1. Tl2SnP2O6 in P-3: ML-HSE predicted E_gap 3.65 eV
2. CuMoPt2SeS6 in Cm: ML-G0W0 with spin-orbit coupling predicted E_gap 0.72 eV
3. Mg15Zn2Te10S7 in Cm: ML-DD-r2SCANH with spin-orbit coupling predicted E_gap 3.35 eV
4. TiCo2Pd8 in C2/m: ML-HSE predicted E_gap 0.00 eV
5. NaBiFeTaO6 in P2_1/c: ML-HSE predicted E_gap 3.40 eV
6. Ba3Co2F12 in Pn-3m: ML-HSE predicted E_gap 4.47 eV
7. C4H12P6ZnS2 in C2/c: ML-HSE predicted E_gap 4.20 eV
8. Mn2Co4B3W3 in I4/mmm: ML-HSE predicted E_gap 0.00 eV
9. SiBSeNH3Cl5 in P2_1/m: ML-HSE predicted E_gap 4.52 eV
10. Mn2VF4Cl2 in C2/m: ML-HSE predicted E_gap 3.68 eV
11. C8H8N4S2 in P-1: ML-HSE predicted E_gap 3.47 eV
12. Cu3Po2SbSe in Pnma: ML-G0W0 from HSE06 with spin-orbit coupling predicted E_gap 0.40 eV
13. BaPdF4 in I-4m2: ML-HSE predicted E_gap 3.67 eV
14. In3FeO6 in Ia-3: an ML model of an optimally tuned hybrid with spin-orbit coupling predicted E_gap 3.27 eV
15. Y14H28Cu2O20 in P-1: ML-HSE predicted E_gap 3.63 eV
16. Cd4COCl2 in I4/mmm: ML-HSE predicted E_gap 1.37 eV
17. CuVON in Pmc2_1: ML-HSE predicted E_gap 0.28 eV
18. C5H7BrO2 in P2_12_12_1: ML-HSE predicted E_gap 5.51 eV
19. W5Ir2Ta14 in Pmmn: ML-HSE predicted E_gap 0.00 eV
20. C6O4BrCu2N5 in Cc: ML-HSE predicted E_gap 2.01 eV
21. Rb2TcRuBr4ClF5 in P1: ML-HSE predicted E_gap 2.21 eV
22. TcSi23O48 in P1: ML-DD-r2SCANH with spin-orbit coupling predicted E_gap 5.27 eV
23. FrRuCl6 in R-3m: ML-HSE predicted E_gap 1.82 eV
24. RbU(PO4)2 in P6_3/m: ML-HSE predicted E_gap 3.72 eV
25. InGaMoO6 in P42nm: ML-HSE predicted E_gap 2.46 eV
26. C2H10Na4N2OPbSe4 in P-1: ML-HSE predicted E_gap 2.26 eV
27. HfCr2Te2S2 in Cmmm: ML-HSE predicted E_gap 0.00 eV
28. LiZn3InS5 in I-4: ML-HSE predicted E_gap 3.16 eV
29. SrAlSiH in P2: ML-HSE predicted E_gap 0.95 eV
30. Ga2BiB in I-42d: ML-HSE predicted E_gap 0.00 eV
31. AgTi7S16 in Cm: ML-HSE predicted E_gap 0.00 eV
32. ThHf2O6 in P2_1/c: ML-HSE predicted E_gap 6.00 eV